Machine-learning estimates, not calculations

Calculations on Ba on the Ga sublattice immediately neighbouring substitutional La on the Ga site in wurtzite GaN with ML-predicted HSE06 (remark: shallow levels aren't counted) yield a (+1/0) level measured from the valence band maximum of 0.69 eV. Calculations on the Si_Al-Cu_i pair in zinc-blende AlAs with estimated HSE06 (remark: shallow levels aren't counted) yield a transition level above valence band (+2/0) of 1.4 eV. With ML-predicted HSE06, we obtain for Te on O's site next to a vacancy of O in monoclinic HfO2 (P21/c) (remark: shallow levels aren't counted) a ε(+6/+4) − E_V of 0.67 eV. Calculations on the O_i defect next to one Cr atom in an interstitial position in Hf0.5Zr0.5O2 in hafnia's polar orthorhombic form, with Hf and Zr in alternate (001) planes with ML-estimated HSE06 (remark: shallow levels aren't counted) yield a ε(+4/+3) − E_V of 1.33 eV.